Estimates, from a fitted model

For each compound: ML-estimated Young's modulus [GPa]; ML-estimated fusion temperature [K]; ML-estimated bulk modulus K [GPa]; ML-estimated formation enthalpy [eV/at.]
NbVW 182 2472 240 -0.04
AsMnP4 197 1133 100 -0.28
AlN0.96O0.04 317 2776 210 -1.69
Tm2Cr12P7 218 1787 150 -0.63
NiOTi2 223 1772 180 -1.54
BFe3C 284 1633 240 -0.13
C2MnSn 124 1332 90 0.26
GeMnRu 184 1494 140 -0.29